Estimated by a model fitted to DFT

[surrogate HSE06] diamond cubic Si (Fd-3m), silicon interstitial beside a Co_i interstitial: binding energy of the neutral pair = 1.56 eV
[surrogate r2SCAN] ZnS (F-43m), Ga migration by the interstitial mechanism, zinc-blende, charge +3: migration enthalpy = 1.35 eV
[ML-estimated HSE06] monoclinic gallium(III) oxide, carbon dopant on an oxygen site paired with vanadium at an interstitial site (remark: shallow levels aren't counted): acceptor ionization energy (0/−) = 4.01 eV
[ML-estimated HSE06] c-BAs, Li_B substitutional defect adjacent to an extra Ni atom between lattice sites: binding energy in the neutral charge state = 0.79 eV